Machine-learning estimates, not calculations

{"formula": "CuAu-I ordered InGaAs2", "sg": "P-4m2", "case": "nearest-neighbor pair of a Ca_In substitution and Be at a Ga site, an ordered alloy", "xc": "ML-HSE06", "binding energy (positive if they attract) (Be_Ga(-1) + Ca_In(-1) → Be_Ga–Ca_In(-2)) [eV]": -0.29}
{"formula": "θ-Al2O3", "case": "Sc_Al-H_i pair", "xc": "estimated HSE06", "binding energy at E_F = mid-gap [eV]": 0.15}
{"formula": "monoclinic HfO2", "case": "P on the Hf site beside an As_Hf substitution", "xc": "surrogate HSE06", "energy gain upon As_Hf(-1) + P_Hf(+1) → As_Hf–P_Hf(0) [eV]": 0.83}
{"formula": "Si", "sg": "Fd-3m", "case": "vacancy-assisted Au on Si sites (with V_Si) with charge +1, diamond-cubic", "xc": "ML-predicted HSE06", "kinetic barrier to long-range diffusion [eV]": 1.29}